Approximate values: calculated results with some random noise added.

Result for an In0.1875Al0.8125As0.0625P0.9375/In0.125Ga0.875As0.375P0.625 heterostructure, (001) orientation, at the in-plane lattice constant of GaAs0.375P0.625, approximate HSE06 with spin–orbit coupling level, hole barrier from the first layer into the second: -0.5 eV.
The work of separation for a film of NiSi3P4(102) on tetragonal GeO2(100), according to approximate r2SCAN+rVV10, is about 0.1 J/m².
Question: For the Si0.5Ge0.5/Si(001) heterostructure with an interfacial Ge or Si atom replaced by C (1.69×10¹⁴ cm⁻²) (remark: the alloy is an ordered stand-in), what is the partition energy (inside Si0.5Ge0.5 less inside Si) in approximate HSE06? Answer: about 0.2 eV.
In the approximate r²SCAN description of migration of the Ga_Rh–v_Rh pair in fcc Rh, the activation energy of diffusion is 3.39 eV.
We report the approximate HSE06 binding energy (positive if they attract) (between neutral defects) for a lanthanum-for-aluminum substitution neighboring a chlorine-for-oxygen substitution in corundum (Al2O3) as 0.5 eV.
What does approximate HSE06 give for the binding energy (positive if they attract) (between neutral defects) of an oxygen interstitial neighboring hydrogen at an interstitial site in monoclinic HfO2 (P21/c, #14)? about 3.1 eV.
For 1L-WSeS/1L-MoxW1−xSe2 (x = 0.75) (remark: this method failed a lab check: barrier for holes), the hole barrier from the lower sheet into the upper at the approximate r2SCAN+rVV10 with HSE06 band edges level of theory is about -0.13 eV.
